| Crystal | Functional | Remark | Vt shift [V] |
|---|---|---|---|
| a-SiO₂/(Lu,P)Ox/a-HfO₂ (Lu:P = 50:50 in the interlayer) | ML-DFT-r2SCAN | a learned potential made the glass; this method failed a lab check; the HfO2 is largely crystalline | -0.267 |
| a-SiO₂/(Ca,P)Ox/a-HfO₂ (Ca:P = 50:50 in the interlayer) | ML-DFT-r2SCAN | a learned potential made the glass; this method failed a lab check; the HfO2 is largely crystalline | -0.561 |
| a-SiO₂/(Ac,Yb)Ox/a-HfO₂ (Ac:Yb = 75:25 in the interlayer) | ML-DFT-r2SCAN | a learned potential made the glass; this method failed a lab check; the HfO2 is largely crystalline | -0.541 |
| amorphous SiO2/HfO2 with an oxide layer of Rb | ML-DFT-r2SCAN | a learned potential made the glass; this method failed a lab check; the HfO2 is largely crystalline | -2.192 |